ML estimates for known or invented materials (not first-principles results).

When the TaSe3(10-1)/PbTe(100) contact is calculated with ML-r²SCAN+rVV10 with HSE06 band edges (remark: this method failed a lab check), the Schottky barrier height for electrons is 0.45 eV.

When a dilute Sn solute in Mo (Im-3m) is calculated with ML-r²SCAN, the enthalpy of solution from the pure element is 0.58 eV.

When Sn0.87Zr0.08Zn0.05Ox glass is calculated with ML-r²SCAN+rVV10 (remark: a learned potential made the glass), the gravimetric density is 6.44 g/cc.

We ran an ML model of the study of adsorption in HSE06 (starting from r²SCAN's structures) on a (211)-oriented surface of SmTh3N4 (Pm-3m, #221) and found that its E_ads(H) from HSE06 is -0.93 eV.

When monolayer Bi2Te3 on Re(0001) is calculated with ML-r²SCAN+rVV10 with HSE06 band edges (remark: this method failed a lab check), the Schottky barrier height for electrons is -0.81 eV.

When the CoSi2(110)/Cr(110) interface is calculated with ML-r²SCAN+rVV10 (remark: this method failed a lab check), the work of interfacial separation per unit area is 4.38 J m⁻².

We ran ML-r²SCAN on RbY2InSe4 (R-3m, #166) and found that its electronic part of the relative permittivity at the r²SCAN level is 6.25.

When a (100)-oriented surface of SrMg6HgO8 (P2_1, #4) (from the bulk band edges) is calculated with ML-r²SCAN+rVV10, the ionization potential is 4.78 eV.

We ran ML-HSE06 on a (110)-oriented surface of rubidium hexafluoroantimonate (Fm-3m, #225) (from the bulk band edges) and found that its ionization potential is 11.26 eV.

We ran ML-HSE06 on a learned potential's paths on Sr vacancy diffusion in BaSr2SnS4 (Cm, #8) (ion charge: 2, path: the easiest) and found that its activation barrier for hopping is 1.20 eV.

We ran ML-r²SCAN on Ba8RhIn2 (C2/m, #12) and found that its estimated Eg is 0.00 eV.

We ran ML-RPBE on a (10-14)-oriented surface of Nb5V8Si2C6 (R-3m, #166) and found that its ΔE_H (RPBE) is -0.87 eV.

We ran ML-r²SCAN on BiCu2SbS4 (P2_1/m, #11) and found that its electronic part of the relative permittivity at the r²SCAN level is 13.0.

We ran an ML model of the study of a defect (r²SCAN, against HSE06's band edges) on an interstitial H atom (H_i) in NaSnB6 (Cmce, #64) (remark: further charges may be stable) and found that its defect formation enthalpy at mid-gap EF under the growth conditions most favourable to the defect is 1.45 eV.

When Al0.36Si0.37P0.27Ox glass is calculated with ML-r²SCAN with HSE06's shift (remark: a learned potential made the glass; this method failed a lab check), the estimated Tauc-plot optical bandgap is 7.06 eV.

We ran ML-r²SCAN+rVV10 with HSE06 band edges on the ZrTe(10-11)/trigonal SiO2(10-10) contact (remark: this method failed a lab check) and found that its Schottky barrier height for electrons is 2.80 eV.